# Output of a DFT surrogate (not simulated directly)

With ML-r²SCAN, we obtain for Zr4GeC3 (space group P63/mmc) a longitudinal acoustic velocity of 7.35 km s⁻¹.